## InNaGeSe4 (space group No. 4)
ML-r2SCAN+rVV10 results
heat of formation: -0.7 eV atom⁻¹

## Sr2(OH)2ICl (space group Cm)
ML-HSE06 results
estimated band gap E_g: 5.1 eV

## Zr(0001) on Cu2CdSiS4(010)
ML-r2SCAN+rVV10 with HSE06 band edges results
remark: this method failed a lab check
n-type barrier height: 1.0 eV

## β-(AlxGa1−x)2O3 (x = 0.375)/β-Al0.25In0.5Ga1.25O3 heterojunction, strained to β-AlGaO3 (010)
an ML model of a dielectric-dependent hybrid with spin–orbit coupling results
remark: this method failed a lab check
conduction band step from β-Al0.75Ga1.25O3 to β-Al0.25In0.5Ga1.25O3: -1.2 eV